These calculated values have been blurred a little, so none is exact

| formula | symmetry | system | functional | E_bind (positive = bound) for (Mg_Hf-Zr_Hf) (q = -2) from Mg_Hf (q = -2) + Zr_Hf (q = 0) [eV] |
|---|---|---|---|---|
| monoclinic HfO2 | P21/c | Mg on Hf's site next to Zr on Hf's site | approximate HSE06 | -0.06 |